Machine-learning estimates for materials that may not exist (not first-principles results).

With ML-r2SCAN meta-GGA, we obtain for NiBi2 on InGaP2(110) a γ_int of 0.44 J/m^2.